At the ML-r²SCAN+rVV10 level, amorphous tungsten aluminum silicon oxynitride (W0.7Al0.18Si0.12O1.044N1.044) (remark: a learned potential made the glass) shows a formation energy E_f of -1.60 eV atom⁻¹. According to ML-r²SCAN+rVV10, amorphous Te0.62Se0.22Si0.08Ge0.08 (remark: a learned potential made the glass) has a formation energy E_f of -0.02 eV atom⁻¹. At the ML-r²SCAN+rVV10 level, amorphous Ag60Ge32Hf8 oxide (remark: a learned potential made the glass) shows a formation energy E_f of -1.44 eV atom⁻¹. According to ML-r²SCAN+rVV10, amorphous Sb58In17Se25 (remark: a learned potential made the glass) has a formation energy E_f of -0.11 eV atom⁻¹. At the ML-r²SCAN+rVV10 level, amorphous Bi36As15Se49 (remark: a learned potential made the glass) shows a formation energy E_f of -0.21 eV atom⁻¹. According to ML-r²SCAN+rVV10, amorphous Sn52Al31Hf17 oxide (remark: a learned potential made the glass) has a formation energy E_f of -2.49 eV atom⁻¹. According to ML-r²SCAN+rVV10, amorphous Te0.48As0.31Se0.21 (remark: a learned potential made the glass) has a formation energy E_f of 0.08 eV atom⁻¹. According to ML-r²SCAN+rVV10, amorphous Ti53Sr24Si23 oxide (remark: a learned potential made the glass) has a formation energy E_f of -3.28 eV atom⁻¹.